At the ML-DFT (r2SCAN) level, a (0001)-oriented surface of hexagonal CaPd₃Sn₂ in P6/mmm, No. 191 shows a work function Φ of 4.1 eV.
According to ML-DFT (r2SCAN), LaNi₃/Ge(110) has an interfacial energy of -0.9 J/m2.